Estimated by a model fitted to DFT

ML-r²SCAN+rVV10 predicts that the HgIn(10-14)/neodymium nitride (100) interface (remark: this method failed a lab check: work of separation) has a work of interfacial separation of 1 J m⁻².
ML-r²SCAN+rVV10 gives the AuSn(10-10)/hexagonal boron nitride (0001) interface (remark: this method failed a lab check: work of separation) a work of interfacial separation of 0.3 J m⁻².
ML-r²SCAN+rVV10 gives the lanthanum monotelluride (100)/hafnium disilicide (010) interface a work of interfacial separation of 1.9 J m⁻².
ML-r²SCAN+rVV10 predicts that the zirconium monogermanide (001)/nickel diantimonide (010) interface has a work of interfacial separation of 1.5 J m⁻².
ML-r²SCAN+rVV10 predicts that the NbRh3(111)/Co2FeAl(111) interface has a work of interfacial separation of 4.1 J m⁻².
ML-r²SCAN+rVV10 predicts that the LaCu2(10-11)/ScRh3(100) interface has a work of interfacial separation of 3.7 J m⁻².
ML-r²SCAN+rVV10 predicts that Pnnm Pd2B(010) on F-43m LiZnN(100) (remark: this method failed a lab check: work of separation) has a work of interfacial separation of 2.1 J m⁻².
ML-r²SCAN+rVV10 predicts that the technetium(10-10)/Ba2NF(01-12) interface (remark: this method failed a lab check: work of separation) has a work of interfacial separation of 0.8 J m⁻².
ML-r²SCAN+rVV10 predicts that the thorium mononitride (100)/V6Si5(010) interface has a work of interfacial separation of 2.5 J m⁻².
ML-r²SCAN+rVV10 predicts that the niobium phosphide (001)/strontium indate (001) interface (remark: this method failed a lab check: work of separation) has a work of interfacial separation of 2.6 J m⁻².
ML-r²SCAN+rVV10 gives the ZrRh3(111)/zinc fluoride (101) interface (remark: this method failed a lab check: work of separation) a work of interfacial separation of 1.5 J m⁻².
ML-r²SCAN+rVV10 gives Rh(111) on MgSiN2(100) (β-NaFeO2 structure) (remark: this method failed its lab check) a work of separation (WoS) of 2.6 J m⁻².
ML-r²SCAN+rVV10 predicts that R-3m KTbS2(10-14) on I-42d CdSnAs2(110) has a work of interfacial separation of 0.5 J m⁻².
ML-r²SCAN+rVV10 predicts that the zinc gallate (110)/strontium disulfide (112) interface has a work of interfacial separation of 1.1 J m⁻².
ML-r²SCAN+rVV10 gives lead(111) bonded to zirconia(001) (baddeleyite structure) (remark: this method failed a lab check: a work of adhesion's change between two substrates) a work of separation (WoS) of 0.5 J m⁻².
ML-r²SCAN+rVV10 predicts that the Pt2Si3(0001)/Zr5Al3C(10-11) interface has a work of interfacial separation of 3.5 J m⁻².